| crystal | space group | method | bulk modulus [GPa] |
|---|---|---|---|
| Ir4Mo6S15 | R3, no. 146 | ML-r2SCAN+U | 106 |
| CuPdPt2O7 | P-1 | ML-r2SCAN+U | 190 |
| La2TiVWN5 | P6_3mc, no. 186 | ML-DFT-r2SCAN | 207 |
| palladium disulfide | R3m, no. 160 | ML-r2SCAN+rVV10 | 52 |